ML estimates for known or invented materials.

Within ML-r2SCAN+rVV10, bilayer GaSnTe (remark: this method failed a lab check) is found to have a work of adhesion of 0.243 J m⁻².
Within ML-DFT (r2SCAN), amorphous Ag28Li49Se23 (remark: a learned potential made the glass) is found to have a static k value of 14.9.
a film of Cr(110) on Ni2Si(210) was studied in ML-r2SCAN+rVV10 (remark: this method failed a lab check), where its interfacial work of separation equals 4.24 J m⁻².
glassy GeSiTeSe (atomic ratio Ge:Si:Te:Se = 29:18:27:26) was studied in ML-r2SCAN+rVV10 (remark: a learned potential made the glass), where its mass density equals 4.51 g cm⁻³.
A Li-for-Be substitution in rhombohedral Be3V2O8 in R-3m was studied in ML-hybrid DFT (HSE06) (remark: further charges may be stable), where its E(0/+1) - E_VBM equals 0.48 eV.
Within ML-DFT (r2SCAN), a neutral missing O atom in trigonal Hf7Zr4PbO24 in P312 (O-rich) is found to have an E_form of 2.12 eV.
Within ML-hybrid DFT (HSE06), orthorhombic RbKPtP2 in Cmcm is found to have a high-frequency dielectric constant of 6.68.
the In(101)/Ar(100) interface was studied in ML-r2SCAN+rVV10 with HSE06 band edges (remark: this method failed a lab check), where its barrier height ΦBn equals 3.24 eV.
Within ML-r2SCAN+rVV10, trigonal CsRb2H3 in P-3m1 (temperature: 300) is found to have a mean κ_lat at 300 K with no phonon–isotope scattering (r2SCAN phonon BTE) of 1.43 W m⁻¹ K⁻¹.
Within ML-DFT (r2SCAN), rhombohedral InIr6P2 in R32 is found to have a bulk modulus B of 264 GPa.
glassy GaSbTe (atomic ratio Ga:Sb:Te = 43:5:52) was studied in ML-r2SCAN+D3 (remark: a learned potential made the glass), where its formation energy per atom equals -0.29 eV/atom.
Within ML-r2SCAN with HSE06 band edges, a film of TaNi2 on GaP(100) (remark: this method failed a lab check) is found to have a barrier height ΦBn of 1.19 eV.
Within ML-hybrid DFT (HSE06), amorphous Si–Sb–Te (17 at.% Si, 13 at.% Sb and 70 at.% Te) (remark: a learned potential made the glass) is found to have a predicted energy gap excluding band tails of 1.49 eV.
Within ML-DFT (r2SCAN), rhombohedral Ba2In2Sn2GeAu3 in R3m is found to have a Drude plasma frequency of 4.01 eV.
Within ML-DFT (r2SCAN), a neutral missing N atom in orthorhombic KHf4N5 in Immm (N-rich) is found to have an E_form of 3.83 eV.
Within ML-r2SCAN+rVV10, glassy Ta–Al–Y–O (20.9 at.% Ta, 6 at.% Al, 4.7 at.% Y and 68.4 at.% O) (remark: a learned potential made the glass) is found to have a formation energy per atom of -3.18 eV/atom.
Mg3NF3(100) covered by ZnTe(110) was studied in ML-r2SCAN+rVV10 with HSE06 band edges, where its band offset VBM(film) − VBM(substrate) equals 1.95 eV.
triclinic GaFe2Co2Ni7 in P1 was studied in ML-DFT (r2SCAN), where its bulk modulus B equals 204 GPa.
Within ML-DFT (r2SCAN), the (001) facet of orthorhombic RuAu2 in Pmmn is found to have an electron work function of 5.03 eV.
a stack with a mixed oxide of barium (75%) and neodymium (25%) between amorphous SiO2 and amorphous HfO2 was studied in ML-DFT (r2SCAN) (remark: a learned potential made the glass; this method failed a lab check; the HfO2 is largely crystalline), where its Vth change equals -1.200 V.
Within ML-DFT (r2SCAN), hexagonal AlGe3N5 in P6_3mc is found to have a G of 115 GPa.
orthorhombic Ac4Pt3O in Amm2 was studied in ML-DFT (r2SCAN), where its G equals 24.0 GPa.
Within ML-r2SCAN with HSE06 band edges, interstitial Ba in Ba4TcO6 in R-3c (in the growth that favours it most) (remark: further charges may be stable) is found to have a formation energy for EF in the middle of the band gap of 4.33 eV.
Within ML-r2SCAN+U and PBEsol+U, rhombohedral MnScF6 in R-3 is found to have a high-frequency dielectric constant of 2.58.
Within ML-DFT (r2SCAN), the (031) facet of orthorhombic NiRh5Zn6 in Immm is found to have a γ_surf of 1.95 J m⁻².
Within ML-HSE06+D3, tetragonal MgBeHf2P4 in I-4 is found to have a formation energy from the elements of -0.72 eV/atom.
Li3N in P63/mmc was studied in ML-DFT (r2SCAN), where its effective mass of electrons equals 0.37 m0.
Within ML-r2SCAN+rVV10 with HSE06 band edges, Pnma YCuS2(100) on I-42d CuGaSe2(110) is found to have a band offset VBM(film) − VBM(substrate) of -0.90 eV.
Within ML-DFT (r2SCAN), the crystalline WZrC2–amorphous ZrO2 interface, with 7 O/nm² at the interface (remark: a learned potential made the glass; this method failed a lab check) is found to have an effective work function of 3.91 eV.
MgS/AlAs0.375P0.625 on GaAs(001) was studied in ML-HSE06 + spin-orbit coupling (remark: this method failed a lab check), where its band offset CBM(second layer) − CBM(first layer) equals -0.51 eV.
Hf on Bi's site in BiCaPO5 in P1 (in the growth that favours it most) was studied in ML-r2SCAN with HSE06 band edges (remark: further charges may be stable), where its formation energy for EF in the middle of the band gap equals 0.94 eV.
Migration of the F interstitial in tetragonal Ra5P3F in I4/mcm (ion charge: -1, path: the easiest) was studied in ML-HSE06 on a learned potential's paths, where its diffusion barrier equals 0.59 eV.